Estimates, from a fitted model

# ML-estimated Debye temperature [K]
SrPdTe2O7: 333
Zn2Os2O7: 476
Cu2In4Tb5: 236
Ti3Al0.27Ga0.73: 441
Rh0.9Ru0.1: 462
RbNa2O3 [Cmmm, No. 65]: 345
AlGaGd: 308
Pr(Mg3Ru)4: 334
MnNi2P: 348
Ca7Zn2HgPt2O14: 394
LiSn5: 188
CaGe2(BO4)2: 563
Ho2Fe2Ge2C: 330
YBi3: 127
Pr0.98Sb0.2025Bi0.6075Te1.21: 192
AlGeAu: 228
Al0.9595Tl0.0505Co0.495Ni0.495: 502
Si3Os: 463
In0.6Al0.7As0.4P0.3: 242
Mn3Al2Pb3O12: 367
Co4Re3 [Pnma]: 439
Rb2Zn3Se4: 200
Y0.97Tm0.03Co2Ge2 [I4/mmm, No. 139]: 399
TaTe5Rh: 171
YIr2Pb: 214
NaPH2SO3: 337
MgPd1.25Sb0.95As0.05: 265
Mn2Co2Ni(SeO)2 [I4/mmm, No. 139]: 252
SrRhGe3: 271
ZnNi3Rh: 377
Li2Pt3C [P4332, No. 212]: 215
YGaAu: 276